# Values estimated by a neural network for materials that may not exist

| crystal | symmetry | functional | result |
|---|---|---|---|
| LaPt10Sc | Pmmm | ML-DFT-r2SCAN | unscreened plasma frequency 4.85 eV |
| Au2Ca3Ce6Cr4Cu6 | I41md | ML-DFT-r2SCAN | unscreened plasma frequency 1.73 eV |
| Ac5SrTe8 | I-4 | ML-r2SCAN+rVV10 | unscreened plasma frequency 1.63 eV |
| Ti6NbPd | P63mc | ML-DFT-r2SCAN | unscreened plasma frequency 2.19 eV |
| B6Hf2MnTlZr | P1 | ML-DFT-r2SCAN | unscreened plasma frequency 2.39 eV |
| AuPd3Sc4 | R-3m | ML-DFT-r2SCAN | unscreened plasma frequency 5.68 eV |
| AsCa2PPt2 | P-6m2 | ML-DFT-r2SCAN | unscreened plasma frequency 4.71 eV |
| Mg3TaNbZn9Ag9 | Fd-3m | ML-DFT-r2SCAN | unscreened plasma frequency 3.03 eV |
| In2O6Ta | P-31m | ML-r2SCAN+U | unscreened plasma frequency 1.48 eV |
| AlAu2Sm | P63/mmc | ML-DFT-r2SCAN | unscreened plasma frequency 4.59 eV |
| B4Ru4Sm | I41/acd | ML-DFT-r2SCAN | unscreened plasma frequency 2.06 eV |
| Ba3Ir4Sn4 | P-4 | ML-DFT-r2SCAN | unscreened plasma frequency 2.10 eV |
| Sr3Cu5Ag | C2/m | ML-DFT-r2SCAN | unscreened plasma frequency 3.71 eV |
| SrLa4MgInFe | P3m1 | ML-r2SCAN, from the Fermi surface | ⟨ωp⟩ 1.87 eV |
| Al2Ba2Si22TaZr5 | P2 | ML-DFT-r2SCAN | unscreened plasma frequency 2.51 eV |
| Au2CaGaMg | I-4m2 | ML-DFT-r2SCAN | unscreened plasma frequency 5.95 eV |
| Zn2InAu2 | I4/mmm | ML-DFT-r2SCAN | unscreened plasma frequency 7.64 eV |
| Hf5Sr | Amm2 | ML-DFT-r2SCAN | unscreened plasma frequency 2.51 eV |
| Rh5Sc4Ti | Cmmm | ML-DFT-r2SCAN | unscreened plasma frequency 4.24 eV |
| Sc2ZrZn6 | P6/mmm | ML-r2SCAN, from the Fermi surface | ⟨ωp⟩ 4.53 eV |
| Sc2Te3Y | P63/mmc | ML-r2SCAN+rVV10 | unscreened plasma frequency 3.05 eV |
| Mn23Th6 | Fm-3m | ML-DFT-r2SCAN | unscreened plasma frequency 1.64 eV |
| Cd2Co2Sn | P4/mbm | ML-DFT-r2SCAN | unscreened plasma frequency 2.58 eV |
| Fe8Ir2Ti7Y2 | Pm-3m | ML-DFT-r2SCAN | unscreened plasma frequency 2.95 eV |